Approximate values from a learned model for known or invented materials

crystal  functional  remark  work of separation W_sep [J m⁻²]
I4/mmm TiAl3(112) on Pn-3m Cu2O(110)  ML-r²SCAN+rVV10  this method failed a lab check  2.76
Sr2PdO3 (001) [Immm] with a KNdTe2 (10-14) [R-3m] overlayer  ML-r²SCAN+rVV10  this method failed a lab check  0.66
arsenic telluride (100) [C2/m] with a phosphorus (010) [Cmce] overlayer  ML-r²SCAN+rVV10  this method failed a lab check  0.28
disilicon dinitride oxide (110) [Cmc21] with a SiC2N4 (100) [Pn-3m] overlayer  ML-r²SCAN+rVV10  this method failed a lab check  1.77
P63/mmc Hf(10-10) on R-3m KPrO2(0001)  ML-r²SCAN+rVV10  this method failed a lab check  0.28
tantalum oxynitride (111) [P21/c] with a potassium (111) [Im-3m] overlayer  ML-r²SCAN+rVV10  this method failed a lab check  0.90
cobalt monogermanide (100) [C2/m] with a Ba3SnO (100) [Pm-3m] overlayer, fit 2  ML-r²SCAN+rVV10  this method failed a lab check  1.82
SrBiO3 (011) [P21/c] with a barium selenide (100) [Fm-3m] overlayer, fit 2  ML-r²SCAN+rVV10  this method failed a lab check  0.72
P-3m1 BaMg2P2(10-11) on Ia-3 In2O3(100)  ML-r²SCAN+rVV10  this method failed a lab check  1.82
titanium diselenide (0001) [P-3m1] with a palladium (110) [Fm-3m] overlayer  ML-r²SCAN+rVV10  this method failed a lab check  1.60
molybdenum ditelluride (0001) [P63/mmc] with a scandium fluoride (110) [Pm-3m] overlayer  ML-r²SCAN+rVV10  this method failed a lab check  0.15
nickel germanide (001) [Pnma] with a magnesium (10-10) [P63/mmc] overlayer  ML-r²SCAN+rVV10  this method failed a lab check  2.09
Fm-3m HoS(100) on Fm-3m Ag(100)  ML-r²SCAN+rVV10  this method failed a lab check  1.42
CaMg2As2 (0001) [P-3m1] with a cesium hexachlorostannate (111) [Fm-3m] overlayer  ML-r²SCAN+rVV10  this method failed a lab check  0.47
strontium metaantimonate (10-12) [P-31m] with a niobium iron antimonide (110) [F-43m] overlayer  ML-r²SCAN+rVV10  this method failed a lab check  2.30
zinc rhodium oxide (100) [Fd-3m] with an indium fluoride (01-12) [R-3c] overlayer  ML-r²SCAN+rVV10  this method failed a lab check  1.84